Rough figures, taken from calculations and perturbed at random

β-Ga2O3, nearest-neighbour pair of C at a site normally held by O and Sn substituting for Ga by approximate HSE06 → binding energy with the Fermi level at the conduction band's bottom 1.57 eV
Al2O3, Ca substituting Al and migrating via a Al vacancy with charge -4, corundum by approximate r2SCAN (remark: 2 of the search's elastic bands or relaxations gave no result, which could hide a lower path; The guest and the vacancy have formal charges of one sign, so they may repel, and be kept together only by the definition) → diffusion barrier (within the (0 0 1) plane) 2.85 eV
ferroelectric orthorhombic HfO2, single Sc atom replacing Hf immediately neighbouring a single Si atom replacing Hf by approximate HSE06 (remark: the host may rearrange around Sc_Hf–Si_Hf(+1)) → fixed-charge binding energy (q = +1) 0.36 eV
wurtzite GaN (space group P63mc), C_N-Li_Ga complex by approximate HSE06 (remark: C_N–Li_Ga can rearrange into a lower defect) → pair binding energy for a Fermi level at the conduction band's bottom -1.6 eV
bixbyite In2O3, interstitial Au atom in the +1 charge state by approximate HSE06 → migration energy (in all three dimensions) 0.7 eV
monoclinic ZrO2, Sr_Zr substitutional defect and C at a site normally held by O on neighbouring sites by approximate HSE06 → binding energy (attraction positive) for C_O(+2) + Sr_Zr(-2) → C_O–Sr_Zr(0) 1.73 eV
4H-SiC, P_C substitution next to a vacant C site by approximate HSE06 → transition level above valence band (+1/-1) 1.99 eV
HfZrO4 (space group Pc), migration of interstitial beryllium, ordered ferroelectric, charge +2 by approximate r2SCAN → energy barrier for diffusion (excluding formation) (along [1 0 0]) 0.56 eV